non-crystalline Ni0.43W0.21B0.36 by ML-r2SCAN (remark: a learned potential made the glass) => density ρ 11.27 g/cm^3